Estimated by a model fitted to DFT

compound & system & theory & result \\
\hline
c-BN & one Be atom in place of a host B atom and the Ti_B substitutional defect side by side & estimated HSE06 & binding energy (positive if they attract) (Be_B(-1) + Ti_B(0) → Be_B–Ti_B(-1)) 0.12 eV \\
wurtzite AlN & substitutional Na on the Al sublattice next to an extra, interstitial N atom & ML-HSE06 & energy released by the reaction Na_Al(-1) + N_i(+1) → Na_Al–N_i(0) 2.19 eV \\